Surrogate-model predictions

With ML-estimated r2SCAN, we obtain for the Re_Al–V_Al complex in the +1 charge state in AlN in P63mc (wurtzite) a diffusion barrier of 3.22 eV.
With surrogate HSE06, we obtain for a Ta_In substitution paired with Te in place of one O atom in bixbyite In2O3 an energy lowering upon pairing, Ta_In(+2) + Te_O(0) → Ta_In–Te_O(+2) of 0.13 eV.
With ML-HSE06, we obtain for the nearest-neighbour pair of Mn substituting for Zr and Nb at a site normally held by Zr in monoclinic ZrO2 a pair binding energy (Mn_Zr(+1) + Nb_Zr(+1) → Mn_Zr–Nb_Zr(+2)) of -0.04 eV.
Calculations on a single Ge atom replacing Ga with the Ga monovacancy as its nearest neighbour in zinc-blende GaSb in F-43m with ML-HSE06 (remark: shallow levels aren't counted) yield a location of ε(0/-1) above the valence band edge of 0.09 eV.
With ML-estimated HSE06, we obtain for Al replacing a Hf atom next to Lu at a Hf site in polar orthorhombic HfO2 (remark: shallow levels aren't counted) a +2/+1 ionization level above the VBM of 0.39 eV.
With surrogate HSE06, we obtain for the Li_Zr-Co_i complex in HfZrO4 in Pc (an ordered alloy) a binding energy (positive if they attract) (between neutral defects) of 6.83 eV.
With ML-estimated HSE06, we obtain for Se on the Si sublattice as a nearest neighbour of Be occupying one C site in 4H-SiC an energy lowering upon pairing, Be_C(-2) + Se_Si(+1) → Be_C–Se_Si(-1) of 2.46 eV.
Calculations on a complex of Mg substituting for Al and substitutional Sn on the Al sublattice in alpha-Al2O3 in R-3c with estimated HSE06 (remark: shallow levels aren't counted) yield a ε(0/-2) referenced to the valence band edge of 6.26 eV.